* Li4MgIn2GeTe4O4 (space group P-42m): ML-DFT (r2SCAN) energy of formation -1.43 eV/atom
* Sr4In8Ga3Si2Ru (space group P21/m): ML-DFT (r2SCAN) energy of formation -0.40 eV/atom